Within ML-HSE06 + spin-orbit coupling, the Ga<sub>0.4375</sub>In<sub>0.5625</sub>P–Ga<sub>0.125</sub>Al<sub>0.875</sub>As heterointerface grown on Si(110) (remark: this method failed a lab check) is found to have a valence band offset (In<sub>0.5625</sub>Ga<sub>0.4375</sub>P relative to Al<sub>0.875</sub>Ga<sub>0.125</sub>As) of 0.1 eV. Y5Si3 on c-BN(110) was studied in ML-DFT-r2SCAN, where its interface energy E<sub>int</sub> equals 2.7 J m⁻². an erbium arsenide/cadmium telluride (001) Schottky junction was studied in ML-DFT-r2SCAN, where its interface energy E<sub>int</sub> equals 0.3 J m⁻². Within ML-DFT-r2SCAN, SrRh<sub>4</sub>P<sub>2</sub> (P4<sub>2</sub>/mnm, no. 136) is found to have an estimated energy band gap of 0.0 eV. Within ML-r2SCAN+rVV10, amorphous Bi37Si23Te40 (remark: a learned potential made the glass) is found to have a Young's modulus E of 24 GPa. Within ML-DFT-r2SCAN, Ca7ZnInGa17Rh42 (I-4m2) is found to have a shear elastic modulus of 65 GPa. Within ML-DFT-r2SCAN, BaPdO<sub>3</sub> (Cmcm, no. 63) is found to have a valence-band hole effective mass of 2.8 m_0. non-crystalline arsenic-tellurium-selenium (29 at.% As, 43 at.% Te and 28 at.% Se) was studied in ML-r2SCAN+rVV10 (remark: a learned potential made the glass), where its mass density equals 5.1 g/cm³. amorphous Al54Hf46 oxynitride with 46% N was studied in ML-r2SCAN+rVV10 (remark: a learned potential made the glass), where its mass density equals 6.8 g/cm³. ScCuZn4 (Cmmm) was studied in ML-DFT-PBEsol, where its ΔE<sub>f</sub> equals -0.2 eV per atom. Within ML-HSE06 + spin-orbit coupling, the Ga<sub>0.0625</sub>Al<sub>0.9375</sub>Sb–Al<sub>0.125</sub>In<sub>0.875</sub>As heterointerface grown on GaSb(001) (remark: this method failed a lab check) is found to have a conduction band offset (In<sub>0.875</sub>Al<sub>0.125</sub>As relative to Al<sub>0.9375</sub>Ga<sub>0.0625</sub>Sb) of -1.2 eV. ZnFeSiO<sub>4</sub> (010) (Cmcm, no. 63) was studied in ML-r2SCAN+U, where its surface energy equals 0.9 J m⁻².